This document contains no calculations or measurements, only machine-learned estimates of what each named method would give. Some random noise has been added.

Within ML-predicted r2SCAN, the relaxed work of separation (cost per unit area of detaching the film, with the impurity on the more favourable face) for Au(001) in contact with TaB(101) (CrB structure) across an interface containing O at an areal density of 11.4 nm^-2 (remark: not checked against measurements) comes to about 0.01 J/m².
Applied to Au(111) on LaScO3(001) (orthorhombic perovskite structure) with S at a coverage of 1/4 ML between them (remark: this method failed a lab check: a work of adhesion's change between two substrates), ML-predicted r2SCAN+rVV10 gives the work of separation after relaxation as about 0.8 J/m².
ML-predicted r2SCAN+rVV10 predicts the film-substrate work of separation (including relaxation, with the impurity remaining on the surface where it is more stable) for an interface holding a sheet density of 5.9e14 Cl atoms per cm² between Ta(110) and Fe2P-type Pd2Si(10-11) (remark: this method has passed no lab check, and failed one on pairs that react) to be 0.6 J/m².
This section concerns the Bi(0001)/WO3(001) (monoclinic tungsten trioxide structure) junction incorporating 1.1e15 atoms/cm² of O (remark: not checked against measurements), whose work of adhesion (energy per area to part the interface into relaxed surfaces, leaving the impurity where the energy is lower) in ML-predicted r2SCAN is about 0.0 J/m2.
The ML-predicted r2SCAN+rVV10 result for the work of separation after relaxation of Cr(110)/YAlO3(001) (orthorhombic perovskite structure) with N at a coverage of 0.17 ML between film and substrate (remark: this method failed a lab check: a work of adhesion's change between two substrates) is 2.27 J/m2.
For Ga(010) bonded to rutile-type MgF2(100) with H impurities at 2.7e14 cm⁻² in between (remark: this method failed a lab check: a work of adhesion's change between two substrates), the ML-predicted r2SCAN+rVV10 relaxed separation work is 0.28 J/m².
Note on Ce(001) on Ta2C(01-11) (anti-CdI2 structure) with 7.7 B atoms per square nanometre trapped beneath the film (remark: not checked against measurements): relaxed adhesion energy (work per area to split the interface, minimized over which surface keeps the impurity) with ML-predicted r2SCAN is 3.2 J/m2.
When an interface holding 0.55 ML of N between Rh(111) and LaAlO3(10-14) (rhombohedral perovskite structure) (remark: this method failed a lab check: a work of adhesion's change between two substrates) is treated with ML-predicted r2SCAN+rVV10, the work of separation after relaxation is 1.1 J/m².
The table lists the ML-predicted r2SCAN+rVV10 relaxed work of adhesion for Ag(001) in contact with Ta2B(101) (CuAl2 structure) across an interface containing a sheet density of 9.2e14 O atoms per cm² (remark: this method has passed no lab check, and failed one on pairs that react) as 1.1 J/m2.
